1. Zr2Ta3TiB9 [I4/mmm, tetragonal]: ML-r²SCAN phonon-limited resistivity at 300 K 10.2 μΩ cm
2. ordered Ca1.5Sr0.5NCl [C2/m, monoclinic]: ML-r²SCAN static dielectric constant 13.1
3. RuIrTaSe6 [Pnma, orthorhombic]: ML-r²SCAN+rVV10 shear modulus 27.9 GPa
4. a-Sb22Ge12Si11Se55: an ML model of a learned potential density 4.44 g/cm³
5. film of ZnS(110) [F-43m] on WS2(0001) [P63/mmc]: ML-r²SCAN+rVV10 with HSE06 band edges valence offset (film less substrate) -1.32 eV
6. N5H10 [P21/c, monoclinic]: ML-r²SCAN+rVV10 hole mass 2.78 m_e
7. CaZn11Ga [C2/m]: ML-r²SCAN phonon-limited resistivity at 300 K 12.0 μΩ cm
8. BaGa2SiSe6 [P1, triclinic]: ML-r²SCAN electronic permittivity by r2SCAN 6.14
9. amorphous Al0.7Zr0.3O1.2N0.3 on 4H-SiC: ML-r²SCAN with hybrid band edges (remark: a learned potential made the glass; this method failed a lab check) electron barrier 0.55 eV
10. Cu5AgAu4 [P4/mmm]: ML-r²SCAN shear modulus 33.6 GPa
11. LiNi2P3O10 [P21/m]: ML-r²SCAN+U and HSE06 static dielectric constant 6.7
12. CdS(0001)–LaIr5 interface: ML-r²SCAN with HSE06 band edges (remark: this method failed a lab check) electron barrier -0.32 eV
13. ZrRu2O6 [P21/c, monoclinic]: ML-HSE predicted band gap 1.29 eV
14. Cmce KO(110) on Pnma ScAlO3(100): ML-r²SCAN+rVV10 (remark: this method failed a lab check) work of separation 1.13 J/m²
15. Ba2Al4As7P [P-1]: ML-r²SCAN predicted band gap 0.91 eV
16. CsF(100) [Fm-3m]/CuInS2(101) [I-42d]: ML-r²SCAN+rVV10 (remark: this method failed a lab check) work of separation 0.34 J/m²
17. amorphous Al2O3/IrSr interface, interfacial oxygen 4.5 nm⁻²: ML-r²SCAN (remark: a learned potential made the glass; this method failed a lab check) effective work function 3.35 eV
18. Ni3ZnGa3 [R-3m, rhombohedral]: ML-r²SCAN mean linear thermal expansion at 300 K 14.2 ppm/K
19. TaO2(100) [P42/mnm]/ZnSb(010) [Pbca] interface: ML-r²SCAN+rVV10 with HSE06 band edges (remark: this method failed a lab check) electron barrier 0.44 eV
20. Li6Cd3Tl [P21/m, monoclinic]: ML-r²SCAN predicted band gap 0.00 eV
21. amorphous Si0.7Ge0.3O2/InAlAs2: ML-r²SCAN with hybrid band edges (remark: a learned potential made the glass; this method failed a lab check) electron barrier 2.38 eV
22. zinc cyanamide (ZnCN2) [P63mc, hexagonal]: ML-HSE predicted band gap 4.29 eV
23. In0.3125Ga0.6875As/In0.1875Al0.8125As on GaAs(110): ML-HSE06 with spin–orbit coupling (remark: this method failed a lab check) electron barrier from the first layer into the second 0.33 eV
24. TiRu on O-terminated diamond(111): ML-r²SCAN interface energy -5.55 J/m²